Surrogate-model predictions

ML-predicted r²SCAN+rVV10 gives P-3m1 Sc2C(0001) on Fm-3m Tl2PtCl6(111) (remark: this method failed a lab check: work of separation) a work of separation of 3.51 J/m².